Estimates, from a fitted model

Columns: ML-estimated melting point [kelvins]; ML-estimated linear thermal expansion coefficient [ppm/°C]; ML-estimated bulk modulus [GPa]; ML-estimated thermal conductivity [W/(m K)]
N₃PSe₃ (R3c) = 440, 29.7, 11.0, 2.29
Ru₂Br = 1300, 16.3, 74, 11.2
TlCl₃ (thallium trichloride) = 440, 32.5, 12.9, 0.77
Br₃Lu = 1200, 22.3, 17.7, 1.48
Pb₃Fe₂ = 880, 20.5, 64, 5.4
Cs₆NdI₉ = 910, 40.1, 10.7, 0.431
HfAu (Pm-3m) = 2100, 9.1, 155, 35.2
ScAsSe₃ = 1100, 13.5, 34.6, 1.72
CaEr₂O₄ = 2400, 10.9, 124, 2.25
Bi₂AsRh₃Se = 1200, 12.4, 107, 7.8
Sm₂₆Sn₉Ir₈ = 1500, 11.6, 68, 2.35
EuCd₀.₉₂Mg₀.₀₈GeS₄ = 1300, 11.3, 45.3, 1.35
ErGaO3 = 2100, 8.6, 186, 7.0
Ta₀.₄₉₂₅K₀.₄₉₂₅Se₂ = 940, 24.8, 18.4, 0.95
SiPb₃I₁₀ = 600, 29.2, 13.2, 0.316
Y0.3Ho0.7S1.007O0.015 = 2300, 12.6, 96, 24.6